Estimates, from a fitted model

# ML-estimated band gap [eV]; ML-estimated average volume per atom [Å³]; ML-estimated Debye temperature Θ_D [K]; ML-estimated compression modulus [gigapascals]
MnCr3O10, 1.1 14.37 302 30.0
MgCSNBr (space group Pnma, No. 62), 4.6 20.1 250 22.0
TlGeAsS5, 2.3 24.8 193 22.4
MnSiP2, 1.5 18.42 417 83
Ba2SiSe2S2 (space group P21/m), 3.4 28.2 205 34.6
AsPRh, 1.0 15.99 488 167
Ta1.9P0.1CaO6 (space group C2/c, No. 15), 4.1 12.38 445 154
Cu3Nb3NdO12, 2.1 11.78 469 142
Cs2SnI5.46Cl0.54 (space group Fm-3m, No. 225), 1.3 43.4 101 10.7
KAgS4, 2.2 24.3 200 20.4
SnAg2K2H6O7, 3.1 11.92 284 40.2
Mg3Sb0.31As1.69, 1.4 22.9 309 51
Cs2Se4Pd3, 1.4 28.7 126 19.6
RbGdCdTe3, 2.0 35.7 143 21.0
TmNaSe3, 1.5 25.2 188 34.5
SrCdSnS4, 2.6 25.8 232 37.7